# Output of a DFT surrogate (not simulated directly)

Task: estimate the ML-DFT (r2SCAN) result for PtFeLa2 (#123).
Answer: compression modulus 66 GPa

Task: estimate the ML-DFT (r2SCAN) result for Si14.6Al13Mg11.8O60.6 glass (remark: a learned potential made the glass).
Answer: estimated gap with tail states 4.22 eV

Q: What does ML-DFT (r2SCAN) give for Ga3SiAsTeSe2 (#156)?
A: The ε_∞ (r2SCAN) is 8.4.

Task: estimate the ML-r2SCANh result for NdCuTe2 (P21/c) (remark: without LO-TO splitting).
Answer: highest Γ-point phonon frequency 169 cm⁻¹

Q: What does ML-DFT (r2SCAN) give for amorphous Y68As26Al6 oxynitride with 28% N (remark: a learned potential made the glass)?
A: The formation energy E_f is -2.69 eV/atom.

Q: What does ML-r2SCAN+rVV10 give for a film of RuO2(110) [P42/mnm] on Al2O3(01-12) [R-3c] (remark: this method failed a lab check)?
A: The work per unit area to separate the interface into two free surfaces is 1.40 J/m2.

Q: What does ML-DD-RSH-CAM give for N on S's site in Cu2ZnSnS4 (Pmn21) (remark: further charges may be stable)?
A: The (0/-) CTL above the VBM is 1.32 eV.

Q: What does ML-DFT (r2SCAN) give for non-crystalline nickel-aluminum-zirconium (70 at.% Ni, 25 at.% Al and 5 at.% Zr) (remark: a learned potential made the glass; the modulus is about 15% above a fully relaxed glass's)?
A: The elastic modulus is 125 GPa.

Task: estimate the ML-r2SCAN+U result for the (150) surface of SrVO3 (Cmcm) (from the bulk band edges).
Answer: ionization energy 4.16 eV

Q: What does ML-r2SCAN+rVV10 with HSE06 band edges give for LaCuO2(01-12) [R-3m] with a NdMg2(100) [Fd-3m] overlayer (remark: this method failed a lab check; 4f levels left out)?
A: The n-type Schottky barrier height is 0.77 eV.

Task: estimate the ML-DFT (r2SCAN) result for Tb3Ir3Ga8 (Immm).
Answer: compression modulus 118 GPa

Q: What does ML-r2SCAN+rVV10 give for a film of PbS(110) [Fm-3m] on InGaN2(010) [Pmc21] [wurtzite (10-10)] (remark: this method failed a lab check)?
A: The work per unit area to separate the interface into two free surfaces is 1.26 J/m2.

Q: What does ML-hybrid DFT (HSE06) give for MgSrAsF (001) (#129) (from the bulk band edges)?
A: The ionization energy is 3.64 eV.

Q: What does ML-r2SCAN+rVV10 on a learned potential's paths give for Ga migration by the interstitial mechanism in TlAl5Ga6 (P21/m) (path: the easiest)?
A: The migration barrier E_m is 0.25 eV.

Q: What does ML-r2SCAN+rVV10 give for amorphous Ge37Sb17Si20Se26 (remark: a learned potential made the glass)?
A: The mass density (ρ) is 4.68 g/cm3.

Task: estimate the ML-HSE06 with spin–orbit coupling result for the InxGa1−xAs (x = 0.9375)/In0.25Al0.75As0.75Sb0.25 heterojunction, strained to GaSb (001) (remark: this method failed a lab check).
Answer: valence band step from In0.25Al0.75As0.75Sb0.25 to In0.9375Ga0.0625As -0.02 eV

Q: What does ML-r2SCAN+U+rVV10 give for MnCs4Sb2Br12 (#166)?
A: The m_e* is 0.50 m0.

Q: What does ML-DFT (r2SCAN) give for NbSi2 on a β-Ga2O3(001) substrate?
A: The interfacial energy is 1.39 J/m2.

Task: estimate the ML-DFT (r2SCAN) result for PdRh5Mo2 (#38).
Answer: ħω_p 4.02 eV

Task: estimate the ML-r2SCAN+rVV10 with HSE06 band edges result for a film of InGaSb2(112) [P-4m2] [zincblende (110)] on MgB9N(0001) [R-3m].
Answer: valence band step from MgB9N to InGaSb2 0.88 eV

Task: estimate the ML-DFT (r2SCAN) result for AlAgLa2 (#63).
Answer: ħω_p 2.56 eV

Q: What does ML-DFT (r2SCAN) give for Be2Tb2GeO7 (#113)?
A: The static dielectric constant κ is 11.5.

Task: estimate the ML-DFT (r2SCAN) result for the (0001) surface of BaSr2(TaO4)2 (R-3m).
Answer: ionization energy 4.83 eV

Task: estimate the ML-DFT (r2SCAN) result for CuY2La (103) (#123).
Answer: surface energy σ 0.96 J/m2

Q: What does ML-DFT (r2SCAN) give for Y6C2OSe3 (#12)?
A: The estimated energy band gap is 0.00 eV.

Q: What does ML-r2SCAN+rVV10 with HSE06 band edges give for F-43m InAs(110) on F-43m BP(100)?
A: The valence band step from BP to InAs is 0.09 eV.

Q: What does ML-r2SCAN+rVV10 give for Ba4At3Pb3I6Br8 (#12)?
A: The estimated energy band gap is 0.00 eV.

Q: What does ML-r2SCAN with HSE06 band edges give for Cr on Zr's site in ZrO2 (P21/c) (in the growth that favours it most) (remark: further charges may be stable)?
A: The defect formation energy with E_F halfway between the VBM and CBM is 1.02 eV.

Q: What does ML-r2SCAN+rVV10 give for Fm-3m ErSb(100) on Fd-3m ScNi2(110) (remark: this method failed a lab check)?
A: The work per unit area to separate the interface into two free surfaces is 2.27 J/m2.

Q: What does ML-hybrid DFT (HSE06) give for Li on Zn's site in LaZnPO (P4/nmm) (remark: further charges may be stable)?
A: The (0/-) CTL above the VBM is 0.00 eV.

Q: What does ML-DFT (r2SCAN) give for GdSnTe (P4/nmm) (remark: without LO-TO splitting)?
A: The highest Γ-point phonon frequency is 156 cm⁻¹.

Task: estimate the ML-r2SCAN+rVV10 result for Mn3U2Rb8Si3S18 (#82).
Answer: estimated energy band gap 0.80 eV